Values estimated by a neural network for materials that may not exist:

When BaAu2AsSb [P2_1/m] is calculated with ML-r²SCAN+rVV10, the reflectivity (650 nm) is 42.7 %.
We ran ML-DFT (r2SCAN) on Sr2Pt4Ga3Si [P-4m2] and found that its reflectivity (650 nm) is 66.8 %.
When CoOs3Si6 [P-4c2] is calculated with ML-DFT (r2SCAN), the reflectivity (650 nm) is 39.2 %.
We ran ML-DFT (r2SCAN) on Ti2SAg [P4/mmm] and found that its reflectivity (650 nm) is 55.9 %.
We ran ML-DFT (r2SCAN) on Co3Cu4 [I4/mmm] and found that its reflectivity (650 nm) is 67.5 %.
When WPd6Ga [P4/mmm] is calculated with ML-DFT (r2SCAN), the reflectivity (650 nm) is 63.4 %.
When Y3Co6Cu4Sb2P6 [R3m] is calculated with ML-DFT (r2SCAN), the reflectivity (650 nm) is 47.2 %.
We ran ML-DFT (r2SCAN) on ZrAlZn7GaNi6 [P3m1] and found that its reflectivity (650 nm) is 56.2 %.